{"formula": "glassy Ge₀.₃₇Sb₀.₂₄Se₀.₂₁In₀.₁₈", "xc": "ML-r²SCAN+rVV10", "remark": "a learned potential made the glass", "mass density [g/cm3]": 5.7}
{"formula": "AuPtPd₆ZnSc₆", "sg": "P-1, No. 2", "xc": "ML-r2SCAN meta-GGA", "remark": "without LO-TO splitting", "highest Γ-point phonon frequency [1/cm]": 239}
{"formula": "SnRb₃F₇", "sg": "P4/mbm, No. 127", "xc": "ML-r2SCAN meta-GGA", "effective mass (holes) [m_0]": 6}
{"formula": "glassy silicon aluminum oxynitride (Si₀.₅₈Al₀.₄₂O₀.₉₃₃N₀.₅₇₂)", "xc": "ML-r2SCAN meta-GGA", "remark": "a learned potential made the glass", "formation energy [eV per atom]": -2.2}
{"formula": "Au₁₂In₃Zn₂Ta₂Sc₃", "sg": "Pmn2₁, No. 31", "case": "(110) surface", "xc": "ML-r2SCAN meta-GGA", "γ_surf [J/m²]": 1.1}
{"formula": "CsCo2Sb2", "sg": "I4/mmm", "xc": "ML-r2SCAN meta-GGA", "bulk modulus B [GPa]": 31}
{"formula": "Cs2Ti14CdBi6As4", "sg": "Cmmm", "xc": "ML-r²SCAN+rVV10", "heat of formation [eV per atom]": -0.6}
{"formula": "glassy Si₀.₆₇K₀.₂₂B₀.₁₁O₁.₆₁", "xc": "ML-r²SCAN+rVV10", "remark": "a learned potential made the glass", "formation energy [eV per atom]": -2.8}
{"formula": "ZrRu₂Ge", "sg": "Fm-3m, No. 225", "case": "(111) surface, from the bulk band edges", "xc": "ML-HSE06 hybrid DFT", "ionization potential (IP) [eV]": 3.1}
{"formula": "GaF3", "sg": "Cmcm", "xc": "ML-DD-RSH-CAM with spin-orbit coupling", "estimated band gap E_g [eV]": 11.3}
{"formula": "bcc Mo", "case": "dilute Ru dopant", "xc": "ML-r2SCAN meta-GGA", "solution energy relative to the elemental solute [eV]": 0.6}
{"formula": "Al₄Mn₂Si₅O₁₈", "sg": "Cccm, No. 66", "xc": "ML-r²SCAN+U", "effective mass (holes) [m_0]": 18}
{"formula": "In0.3125Ga0.6875As0.6875P0.3125/GaP on GaAs(110)", "xc": "ML-HSE06 with spin–orbit coupling", "remark": "this method failed a lab check", "ΔE_c (GaP relative to In₀.₃₁₂₅Ga₀.₆₈₇₅As₀.₆₈₇₅P₀.₃₁₂₅) [eV]": 0.2}
{"formula": "Si₀.₉Al₀.₁O₀.₄₃N₁.₀₁ gate dielectric on Si₃Ge", "xc": "ML-r²SCAN with hybrid band edges", "remark": "a learned potential made the glass; this method failed a lab check", "ΔE_c (Si₀.₉Al₀.₁O₀.₄₃N₁.₀₁ relative to Si₃Ge) [eV]": 2.3}
{"formula": "zirconia(101) (tetragonal zirconia type) with a titanium(0001) overlayer", "xc": "ML-r²SCAN+rVV10", "remark": "this method failed a lab check", "interface separation energy [J/m²]": 2.9}
{"formula": "amorphous As22Se13Ge5S60", "xc": "an ML model of a learned potential", "mass density [g/cm3]": 2.9}